Estimates from a network trained on simulations for possibly hypothetical materials.

Formula  Space group  Functional  Result
ordered Ge$_{0.875}$Si$_{0.125}$  Pm  ML-DFT-r2SCAN  phonon cutoff frequency 383 cm⁻¹
Ta$_2$Cr$_3$Si (tantalum chromium silicide)  Cm  ML-DFT-r2SCAN  transverse contraction ratio 0.268